Estimates, from a fitted model

Each compound, then its ML-estimated band gap [eV]
AlAs0.95N0.05 (F-43m, No. 216) = 2.0
Cd0.3Ca0.7F2 = 8.6
AlIn4CoSnAs7 = 0.69
Mo0.95Cd0.05Se1.82Te0.16 (P63/mmc, No. 194) = 1.4
Cu2ZnSnS2.41Se1.59 = 1.3
Cs3Sb2I7.9Br1.1 = 2.0
Sm3Y5O12 = 5.2
Li1.96H0.04SiO3 = 8.0
CuSbTe1.2PbO1.8 = 0.71
Na0.2K0.8Ag2PS4 = 2.9
NdTaTeO6 = 3.8
GdH6Te2NO11 = 3.8
NdBiW2O9 = 3.3
BaCuO2 = 1.4
Cs2AgICl2 = 3.7
Na2Mg3(SiS4)2 = 4.1
La3Lu9MnBi4S25 = 1.2
Ba3Tb4Tl3As3S18 = 2.2
N0.04As0.96I3 = 2.4
La0.92Y0.08H3 = 2.0
Te0.4S0.6 = 1.7
TeHg3S2O4 = 2.5
TlSb(SeO4)2 = 3.9
AgYS2 = 2.6